Surrogate-model predictions

ML-predicted r2SCAN+rVV10 gives HgF2 (100) on KZnF3 (100) a work of interfacial separation of 0.97 J/m².

ML-predicted r2SCAN+rVV10 predicts that TiAl (101) on Ta2GaC (0001) has a work of interfacial separation of 4.59 J/m².

ML-predicted r2SCAN+rVV10 gives PrHg (111) on Mn2Au (110) a work of interfacial separation of 2.13 J/m².

ML-predicted r2SCAN+rVV10 gives NaTlO2 (10-14) on K2SnCl6 (110) a work of interfacial separation of 0.23 J/m².

ML-predicted r2SCAN+rVV10 gives TaSb2 (001) on PrB6 (111) a work of interfacial separation of 2.28 J/m².

ML-predicted r2SCAN+rVV10 predicts that TiAl3 (101) on Cu2SiS3 (010) (remark: this method failed a lab check: work of separation) has a work of interfacial separation of 1.98 J/m².

ML-predicted r2SCAN+rVV10 predicts that P6/mmm LaCu2(10-11) on Pm-3m LaMg(110) has a work of interfacial separation of 1.85 J/m².

ML-predicted r2SCAN+rVV10 gives NbRh3 (100) on LaGa2 (0001) a work of interfacial separation of 3.86 J/m².

ML-predicted r2SCAN+rVV10 predicts that P63/mmc Cr2AlC(0001) on R-3m RbHoSe2(10-14) (remark: this method failed a lab check: work of separation) has a work of interfacial separation of 1.59 J/m².

ML-predicted r2SCAN+rVV10 predicts that V6Si5 (010) on RuGe (100) (remark: this method failed a lab check: work of separation) has a work of interfacial separation of 3.47 J/m².

ML-predicted r2SCAN+rVV10 gives TiH2 (101) on MgGeAs2 (110) (remark: this method failed a lab check: work of separation) a work of interfacial separation of 1.2 J/m².

ML-predicted r2SCAN+rVV10 predicts that the V (110)/Ta2Si (112) interface (remark: this method has passed no lab check, and failed one on pairs that react) has a work of separation (WoS) of 4.7 J/m².

ML-predicted r2SCAN+rVV10 predicts that Pt2Si (101) on AgInS2 (110) (remark: this method failed a lab check: work of separation) has a work of interfacial separation of 1.39 J/m².

ML-predicted r2SCAN+rVV10 predicts that Ti5Si4 (101) on β-Co (111) has a work of interfacial separation of 3.96 J/m².

ML-predicted r2SCAN+rVV10 gives Nb3Te (110) on BaSiF6 (10-10) (remark: this method failed a lab check: work of separation) a work of interfacial separation of 0.41 J/m².

ML-predicted r2SCAN+rVV10 predicts that I4/mmm In(110) on Fm-3m ScAs(100) has a work of interfacial separation of 0.91 J/m².

ML-predicted r2SCAN+rVV10 gives CuAl (001) on CoGa3 (100) a work of interfacial separation of 2.7 J/m².

ML-predicted r2SCAN+rVV10 predicts that P4/mbm Hf3Si2(100) on Fm-3m CoSi2(110) has a work of interfacial separation of 3.94 J/m².

ML-predicted r2SCAN+rVV10 gives Mo (100) on PbSe (110) (remark: this method failed a lab check: work of separation) a work of interfacial separation of 2.26 J/m².

ML-predicted r2SCAN+rVV10 gives LaBi (100) on ScSb (100) a work of interfacial separation of 0.72 J/m².

ML-predicted r2SCAN+rVV10 gives Pnma PdSi(011) on P63/m Ca5P3O12F(11-20) (remark: this method failed a lab check: work of separation) a work of interfacial separation of 1.06 J/m².

ML-predicted r2SCAN+rVV10 predicts that the Bi (0001)/TaB (101) interface (remark: this method has passed no lab check, and failed one on pairs that react) has a work of separation (WoS) of 1.51 J/m².

ML-predicted r2SCAN+rVV10 predicts that Fm-3m Co(111) on R-3m CaUO4(01-12) (remark: this method failed a lab check: work of separation) has a work of interfacial separation of 1.85 J/m².

ML-predicted r2SCAN+rVV10 predicts that Fm-3m Co2MnGa(100) on Fm-3m HfC(100) has a work of interfacial separation of 3.35 J/m².